Machine-learning estimates, not calculations

Ba₃In₂O₆ (001) covered by AlSb (100); estimated r²SCAN+rVV10; ideal work of separation (W_sep) 1.58 J m-2
film of K (110) on CaMoO₄ (001) (scheelite type); estimated r²SCAN+rVV10 (remark: this method failed a lab check: a work of adhesion's change between two substrates); separation work 0.64 J m-2
Ag₂BaGeS₄ (100) covered by Au (111); estimated r²SCAN+rVV10 (remark: this method failed a lab check: work of separation); ideal work of separation (W_sep) 0.9 J m-2
trigonal SiO₂ (101̄1) covered by HoRh (110); estimated r²SCAN+rVV10 (remark: this method failed a lab check: work of separation); ideal work of separation (W_sep) 3.17 J m-2
Ru (0001) covered by YCu₅ (0001); estimated r²SCAN+rVV10; ideal work of separation (W_sep) 4.17 J m-2
Mg₂GeO₄ (110) covered by Sc₅Si₃ (101̄0); estimated r²SCAN+rVV10 (remark: this method failed a lab check: work of separation); ideal work of separation (W_sep) 3.31 J m-2
TiRe (100) covered by Pd₂Si (101̄0); estimated r²SCAN+rVV10; ideal work of separation (W_sep) 4.39 J m-2
K₂PdCl₄ (100) covered by Sr₂NI (0001); estimated r²SCAN+rVV10; ideal work of separation (W_sep) 0.13 J m-2
Pnma Ru2Si(100) on I4/mcm CuAl2(110); estimated r²SCAN+rVV10; ideal work of separation (W_sep) 4.89 J m-2
Pm-3m ZrRh3(110) on Pnma Sb2Se3(100); estimated r²SCAN+rVV10 (remark: this method failed a lab check: work of separation); ideal work of separation (W_sep) 2.36 J m-2
film of Ce (001) on MgB-ended MgB₂ (101̄4) (aluminium diboride type); estimated r²SCAN+rVV10 (remark: this method has passed no lab check, and failed one on pairs that react); separation work 2.95 J m-2
P63/mmc Pt2B(0001) on Pm-3n W(110); estimated r²SCAN+rVV10; ideal work of separation (W_sep) 4.95 J m-2